- Cs<sub>7</sub>YPa<sub>3</sub>CdBr<sub>12</sub>Cl<sub>12</sub> (P2<sub>1</sub>, monoclinic): ML-r²SCAN+rVV10 m<sub>h</sub> 48 m_0
- FrLiLu6CdTe3O8 (Fdd2), neutral Cd vacancy, Cd-rich: ML-r²SCAN formation energy E<sub>f</sub> 1.51 eV
- Ca3Al2O6 (Pmc21): ML-r²SCAN, quasi-harmonic to first order mean linear thermal expansion coefficient at 300 K from r2SCAN 10.3 ×10⁻⁶ K⁻¹
- amorphous 90.5Lu<sub>2</sub>O<sub>3</sub>·9.5HfO<sub>2</sub>: ML-r²SCAN (remark: a learned potential made the glass) static dielectric constant ε<sub>0</sub> 15.5
- KTlZn<sub>2</sub>F<sub>6</sub> (C2/c, monoclinic): ML-r²SCAN+rVV10 m<sub>h</sub> 3.4 m_0
- CdGaNb2O11ScTi (P-1): ML-r²SCAN electronic dielectric constant 5.22
- Hg<sub>x</sub>Cd<sub>1−x</sub>Te (x = 0.3125)/Cd<sub>x</sub>Mg<sub>1−x</sub>Te (x = 0.75) heterojunction (substrate: CdTe(001)): ML-HSE06 + SOC (remark: this method failed a lab check) conduction band lineup (Cd<sub>0.75</sub>Mg<sub>0.25</sub>Te measured from Hg<sub>0.3125</sub>Cd<sub>0.6875</sub>Te) 0.64 eV
- Pb<sub>5</sub>Ti<sub>5</sub>O<sub>14</sub> (P1, triclinic), H interstitial (H<sub>i</sub>): ML-HSE06 (remark: further charges may be stable) (0/+) level relative to the valence band maximum 1.12 eV